Approximate values from a learned model for possibly hypothetical materials

Formula & Space group & Theory & Estimated band-gap energy [eV] \\
\hline
Ba3Ru(CN)3 & P63/m & ML-DFT (r2SCAN) & 0.0 \\
RhRuTe & P21 & ML-DFT (r2SCAN) & 0.0 \\
Mn2NiTa4Ti & R-3m & ML-DFT (r2SCAN) & 0.0 \\
Sr4MgZnIn & F-43m & ML-DFT (r2SCAN) & 0.0 \\
Mg2Se3 & P21/m & ML-DFT (r2SCAN) & 1.4 \\
S4TaTi & C2/m & ML-r²SCAN+rVV10 & 0.0 \\
Ca3Mg3O14Ti2V2 & P-1 & ML-DFT (r2SCAN) & 0.5 \\
Ag15As4Cl8Rb5S4Se12 & P-1 & ML-DFT (r2SCAN) & 1.1 \\